K₂CaCrRe₂B₉P₁₅ in #8
functional: ML-HSE06 hybrid DFT
estimated bandgap energy: 0.94 eV

Hf₂Ta₃Cu₆Te₁₂Mo in #111
functional: ML-DD-r2SCANH with spin-orbit coupling
estimated bandgap energy: 1.08 eV